Predictions of a model fitted to DFT (not calculations)

compound  space group  system  functional  remark  result
Ag2GeSr2  C2/m  (110) facet  ML-DFT-r2SCAN  -  work function 2.59 eV
IrLi2O4Rb6Se2  P-1  absolute temperature 300 K  ML-r2SCAN+rVV10  -  isotopically pure lattice thermal conductivity 0.82 W/(m K)
NiPdF6  R-3  (01-12) surface  ML-r2SCAN+rVV10  -  ionization energy 9.10 eV
AgNd3S7Si  P63  Nd antisite on the S site  ML-DFT-HSE06  further charges may be stable; 4f levels left out  transition level above valence band (0/-1) 2.37 eV